These calculated values have been blurred a little, so none is exact

formula & symmetry & case & method & result \\
\hline
HfO2 & Pca21 & F on O's site next to Si on Hf's site & approximate DFT-HSE06 & E$_c$ − ε(+1/-1) 0.6 eV \\
corundum (aluminum(III) oxide) & - & C$_\text{O}$–F$_\text{O}$ center & approximate DFT-HSE06 & complex binding energy (> 0 is attractive) for C$_\text{O}$ (q = 0) + F$_\text{O}$ (q = +1) ⇌ (C$_\text{O}$-F$_\text{O}$) (q = +1) -0.07 eV \\